Surrogate-model predictions for materials that may not exist (not calculations):

[ML-r²SCAN+rVV10] KNaLiPS4 (I-4), (001) surface: surface energy per unit area = 0.41 J/m²
[ML-DFT-PBEsol] ZnCaAs2 (P4/nmm, no. 129), (001) slab: surface energy per unit area = 0.74 J/m²
[ML-DFT-r2SCAN] SiGeO3 (P-31m, no. 162), (2-1-11) slab: surface energy per unit area = 0.75 J/m²
[ML-r²SCAN+rVV10] AgReGa2 (P4/mmm), (110) surface: surface energy per unit area = 1.27 J/m²
[ML-DFT-r2SCAN] YSeF (yttrium fluoroselenide) (P4/nmm, no. 129), (111) slab: surface energy per unit area = 0.70 J/m²
[ML-DFT-r2SCAN] Pd4SeS (P-42_1c, no. 114), (210) slab: surface energy per unit area = 0.77 J/m²
[ML-r²SCAN+rVV10] BeMgS2 (I-42d, no. 122), (213) slab: surface energy per unit area = 0.88 J/m²
[ML-DFT-r2SCAN] MoYO4 (P-1, no. 2), (100) slab: surface energy per unit area = 0.89 J/m²
[ML-r²SCAN+rVV10] MgGe2P2Cl2 (R-3m, no. 166), (11-23) slab: surface energy per unit area = 0.70 J/m²
[ML-DFT-r2SCAN] Zn2Eu3Sb3O14 (Imm2, no. 44), (001) slab: surface energy per unit area = 1.30 J/m²
[ML-DFT-r2SCAN] Na5RbAs2 (Immm, no. 71), (010) slab: surface energy per unit area = 0.31 J/m²
[ML-DFT-PBEsol] PaAu2Al (Fm-3m), (211) surface: surface energy per unit area = 1.38 J/m²